Surrogate-model predictions

Crystal; Theory; Remark; Work of separation [J/m²]
tetragonal TiH2(101)/hexagonal ZrB2(0001) interface; estimated r²SCAN+rVV10; -; 5
hexagonal Cr2AlC(0001)/rhombohedral RbSmSe2(10-14) interface; estimated r²SCAN+rVV10; this method failed a lab check: work of separation; 1.77
Fm-3m ThO2(111) on R-3m RbErO2(0001); estimated r²SCAN+rVV10; -; 0.19
cubic SrSe(100)/rhombohedral RbLaS2(10-14) interface; estimated r²SCAN+rVV10; -; 0.91
RuAl(110) on Al2O3(01−12) (corundum structure); estimated r²SCAN+rVV10; this method failed a lab check: a work of adhesion's change between two substrates; 1.5
Im-3m Fe(100) on R-3m RbTbSe2(10-14); estimated r²SCAN+rVV10; this method failed a lab check: work of separation; 1.08
cubic K(110)/tetragonal CuAl2(110) interface; estimated r²SCAN+rVV10; -; 1.13
cubic HoTl(111)/cubic TaIr3(111) interface; estimated r²SCAN+rVV10; -; 3.52
I4/mcm Mo5Si3(110) on Pm-3m LaMg(110); estimated r²SCAN+rVV10; -; 2.65
rhombohedral TlBiS2(0001)/cubic Cs2PbCl6(111) interface; estimated r²SCAN+rVV10; -; 0.21
tetragonal Cu2ZnSiTe4(001)/monoclinic GaTe(20-1) interface; estimated r²SCAN+rVV10; -; 0.23
interface between Pb(111) and rutile-structured RuO2(100); estimated r²SCAN+rVV10; this method has passed no lab check, and failed one on pairs that react; 1.09
tetragonal TaNi2(110)/hexagonal MgTe(10-10) interface; estimated r²SCAN+rVV10; this method failed a lab check: work of separation; 1.48
rhombohedral RbSmS2(10-11)/trigonal HfS2(0001) interface; estimated r²SCAN+rVV10; -; 0.24
orthorhombic ScAlN2(110) [wurtzite (10-10)]/orthorhombic CrSBr(001) interface; estimated r²SCAN+rVV10; -; 0.44
tetragonal NbTe4(110)/monoclinic ZnV2O6(001) interface; estimated r²SCAN+rVV10; this method failed a lab check: work of separation; 0.25
hexagonal ZrTe(10-11)/cubic SmRh(110) interface; estimated r²SCAN+rVV10; -; 2.45
cubic PrPt2(110)/tetragonal Cu2CdGeSe4(001) interface; estimated r²SCAN+rVV10; this method failed a lab check: work of separation; 1.89
hexagonal Tc(10-11)/monoclinic MoO2(10-1) interface; estimated r²SCAN+rVV10; -; 3.31
SiC(100) (F-43m)/cubic InP(110) interface; estimated r²SCAN+rVV10; -; 2.97
R-3m PtTe(0001) on R-3m RbYS2(0001); estimated r²SCAN+rVV10; this method failed a lab check: work of separation; 0.36
Ca(001) on Nb2C(01−11) (anti-CdI2 structure); estimated r²SCAN+rVV10; this method has passed no lab check, and failed one on pairs that react; 1.92
orthorhombic CsO(010)/trigonal CaCd2P2(0001) interface; estimated r²SCAN+rVV10; -; 0.64
cubic Pd16S7(110)/cubic Ir(110) interface; estimated r²SCAN+rVV10; -; 3.92
cubic HfRu(111)/cubic GaAs(111)A interface; estimated r²SCAN+rVV10; this method failed a lab check: work of separation; 3.34
orthorhombic TiSi(001)/trigonal CaMg2As2(0001) interface; estimated r²SCAN+rVV10; this method failed a lab check: work of separation; 1.26
rhombohedral PtCoO2(01-12)/monoclinic As2Se3(010) interface; estimated r²SCAN+rVV10; this method failed a lab check: work of separation; 0.71
hexagonal SrIn2P2(10-10)/rhombohedral TlBiS2(10-14) interface; estimated r²SCAN+rVV10; -; 0.64
P63/mmc Hf3Al3C5(0001) on R-3m Ba3P2O8(0001); estimated r²SCAN+rVV10; this method failed a lab check: work of separation; 0.45
Cmcm Nb2B3(111) on P63/mmc Re(10-11); estimated r²SCAN+rVV10; -; 5
cubic Cu3Au(111)/trigonal TiSe2(0001) interface; estimated r²SCAN+rVV10; -; 1.1
monoclinic Ta2Te3(20-1)/cubic Nb3Au(110) interface; estimated r²SCAN+rVV10; -; 1.72